Estimates, from a fitted model

ML-estimated elastic constant C11 [GPa]
Nd0.1Tb0.9N = 287
CsK0.0712Tl0.8188Cl3 = 27.4
RbBa3TaO6 = 119
Li0.9977Pd0.0023 (Fm-3m, cubic) = 12.8
Al7S10 = 167
Ti0.23Ni1.77 = 275
Al2GaSb3 = 95
PbMg0.1Nb0.9O3 = 165